amorphous Fe66H17Sc13N4 at 2.643 g/cm³ by ML-r2SCAN+rVV10 (remark: a learned potential made the glass) => E-modulus 173 GPa
amorphous Al55Ni32B13 oxide by ML-r2SCAN+rVV10 (remark: a learned potential made the glass) => E-modulus 127 GPa
SiO2-SnO2-In2O3-WO3 glass (31.9 mol% SnO2, 12.1 mol% WO3 and 9.9 mol% In2O3, balance SiO2) by ML-r2SCAN+rVV10 (remark: a learned potential made the glass) => E-modulus 76 GPa
amorphous Hf60La40 oxynitride with 28% N by ML-r2SCAN+rVV10 (remark: a learned potential made the glass) => E-modulus 112 GPa
amorphous Mn44B30Al26 oxide by ML-r2SCAN+rVV10 (remark: a learned potential made the glass) => E-modulus 59 GPa
Ta0.86Lu0.08Zr0.06OxNy glass (N/(N+O) = 0.56) by ML-r2SCAN+rVV10 (remark: a learned potential made the glass) => E-modulus 145 GPa
Al2O3-MgO-Nb2O5 glass (31.9 mol% MgO and 5.9 mol% Nb2O5, balance Al2O3) by ML-r2SCAN+rVV10 (remark: a learned potential made the glass) => E-modulus 143 GPa
Al2O3-GeO2-CaO glass (26.8 mol% GeO2 and 15.7 mol% CaO, balance Al2O3) by ML-r2SCAN+rVV10 (remark: a learned potential made the glass) => E-modulus 129 GPa
In2O3-Sc2O3-GeO2 glass (30.3 mol% Sc2O3 and 16.5 mol% GeO2, balance In2O3) by ML-r2SCAN+rVV10 (remark: a learned potential made the glass) => E-modulus 113 GPa
amorphous Si63Mg32O5 at 2.314 g/cm³ by ML-r2SCAN+rVV10 (remark: a learned potential made the glass) => E-modulus 92 GPa
B0.73Ga0.23Al0.04O1.5 glass by ML-r2SCAN+rVV10 (remark: a learned potential made the glass) => E-modulus 45 GPa
HfO2/Y2O3-doped SiO2 glass (13 mol% HfO2 and 8.1 mol% Y2O3) by ML-r2SCAN+rVV10 (remark: a learned potential made the glass) => E-modulus 75 GPa